compound, space group, system, method, remark, result
CdGa4Te7, P1, (010) surface, ML-r²SCAN, -, γ_surf 0.3 J m⁻²
rhombohedral LiPF₆, "R3̄, no. 148", -, ML-r²SCAN, -, ε(0) 4.8
Bi(0001) on MgAl2O4(001) (spinel structure), -, -, ML-r²SCAN+rVV10 with HSE06 band edges, -, n-type Schottky barrier height 3.5 eV
In4AlSb5, R3m, Mn on In's site, ML-r²SCAN+rVV10 with HSE06 band edges, further charges may be stable, transition level ε(0/-) measured from the VBM 0.1 eV
NaInSe₂(101̄4) on SrTiO₃(100), -, -, ML-r²SCAN+rVV10, this method failed a lab check, ideal work of separation 1.0 J m⁻²
GaAs(100) on SiC(110) [F4̄3m], -, -, ML-r²SCAN+rVV10, this method failed a lab check, ideal work of separation 2.1 J m⁻²
GaAs/Al0.125Ga0.875P on Si0.75Ge0.25(001), -, -, ML-HSE06+SOC, this method failed a lab check, valence-band offset (GaAs minus Al₀.₁₂₅Ga₀.₈₇₅P) 0.6 eV
monoclinic HgSbS₃, "P2₁/c, no. 14", -, ML-HSE, -, estimated Eg 1.9 eV
monoclinic NaAlSi₂O₆, "C2/c, no. 15", "(111̄) facet, from the bulk band edges", ML-r²SCAN, -, ionization potential (IP) 7.8 eV
monoclinic yttrium magnesium palladium oxide (Y₂MgPdO₆), "P2₁/c, no. 14", -, ML-r²SCAN, without LO-TO splitting, highest Γ-point phonon frequency 647 cm^-1
Si(110) on TiSb₂(101), -, -, ML-r²SCAN+rVV10, this method failed a lab check, ideal work of separation 1.8 J m⁻²
hexagonal thorium thallium carbide (Th₃TlC₂), "P6₃/mmc, no. 194", (0001) facet, ML-r²SCAN, -, γ_surf 1.0 J m⁻²